# ML estimates for real and hypothetical materials (not simulated directly)

ML-r2SCAN+rVV10 with HSE06 band edges predicts that hexagonal InN(10-10) with a hexagonal CuS(0001) overlayer (remark: this method failed a lab check) has a ΦBn of -0.7 eV.
ML-r2SCAN+rVV10 with HSE06 band edges gives cubic BAs(110) with a cubic ErSb(100) overlayer (remark: this method failed a lab check; 4f levels left out) a ΦBn of 1.3 eV.
ML-r2SCAN+rVV10 with HSE06 band edges gives P-6m2 MoP(10-10) on Cc Cu2GeSe3(010) (remark: this method failed a lab check) a ΦBn of 0.0 eV.
ML-r2SCAN+rVV10 with HSE06 band edges predicts that monoclinic BiVO4(010) with a tetragonal ZrH2(112) overlayer (remark: this method failed a lab check) has a ΦBn of 0.3 eV.
ML-r2SCAN+rVV10 with HSE06 band edges gives Fm-3m InTe(111) on I-4 ZnAl2Se4(001) (remark: this method failed a lab check) a ΦBn of 1.6 eV.
ML-r2SCAN+rVV10 with HSE06 band edges predicts that Pm-3m NbIr3(110) on F-43m ZnS(110) (remark: this method failed a lab check) has a ΦBn of 1.4 eV.
ML-r2SCAN+rVV10 with HSE06 band edges gives Cmcm ZrSi(111) on F-43m GaP(100) (remark: this method failed a lab check) a ΦBn of 1.5 eV.
ML-r2SCAN+rVV10 with HSE06 band edges gives bixbyite Lu2O3(110) with a cubic YPt3(100) overlayer (remark: this method failed a lab check) a ΦBn of 2.2 eV.
ML-r2SCAN+rVV10 with HSE06 band edges predicts that cubic GaAs(110) with a cubic Mo3Si(100) overlayer, fit 3 (remark: this method failed a lab check) has a ΦBn of 0.7 eV.
ML-r2SCAN+rVV10 with HSE06 band edges gives cubic BP(110) with a body-centered cubic Ta(100) overlayer (remark: this method failed a lab check) a ΦBn of 1.2 eV.
ML-r2SCAN+rVV10 with HSE06 band edges gives cubic CaSe(100) with a hexagonal Re(0001) overlayer (remark: this method failed a lab check) a ΦBn of 0.5 eV.
ML-r2SCAN+rVV10 with HSE06 band edges predicts that tetragonal CdZnTe2(112) [zincblende (110)] with a TaN(10-11) [P-6m2] overlayer (remark: this method failed a lab check) has a ΦBn of 0.4 eV.